Estimates for ideal, clean interfaces

ML-predicted r2SCAN+rVV10 gives Pd(111) on a KCl(001) (rock salt type) substrate (remark: this method failed a lab check: a work of adhesion's change between two substrates) a work of separation of 0.53 J/m2.

ML-predicted r2SCAN+rVV10 gives orthorhombic Cu₃Ge(001)/orthorhombic NaMgF₃(010) (remark: this method failed a lab check: work of separation) a work of separation of 0.46 J/m2.

ML-predicted r2SCAN+rVV10 predicts that orthorhombic SrSn(111)/orthorhombic Ca₃SiO(100) (remark: this method failed a lab check: work of separation) has a work of separation of 0.86 J/m2.

ML-predicted r2SCAN+rVV10 gives I4/mmm ZrH2(112) on Pnma BaBr2(100) (remark: this method failed a lab check: work of separation) a work of separation of 0.74 J/m2.

ML-predicted r2SCAN+rVV10 gives cubic TaIr₃(111)/cubic ScPt₃(111) a work of separation of 5.46 J/m2.

ML-predicted r2SCAN+rVV10 predicts that Li(110) on a TiSi₂(111) (C54 structure) substrate (remark: this method has passed no lab check, and failed one on pairs that react) has a work of separation of 1.78 J/m2.

ML-predicted r2SCAN+rVV10 predicts that cubic Ti₃AlC(100)/cubic GaAs(100) (remark: this method failed a lab check: work of separation) has a work of separation of 3.01 J/m2.

ML-predicted r2SCAN+rVV10 predicts that cubic Pb(111)/rhombohedral Sr₂NI(0001) (remark: this method failed a lab check: work of separation) has a work of separation of 0.23 J/m2.

ML-predicted r2SCAN+rVV10 gives cubic Be₂C(111)/rhombohedral Sr₂NI(0001) a work of separation of 0.23 J/m2.

ML-predicted r2SCAN+rVV10 predicts that orthorhombic CaTi₂O₄(010)/orthorhombic Zr₃AlN(010) has a work of separation of 3.1 J/m2.

ML-predicted r2SCAN+rVV10 predicts that P-6m2 MoP(10-11) on Pnma BaBr2(001) (remark: this method failed a lab check: work of separation) has a work of separation of 0.83 J/m2.

ML-predicted r2SCAN+rVV10 gives R32 Ni3S2(10-11) on I4/mmm SrGa4(112) a work of separation of 1.37 J/m2.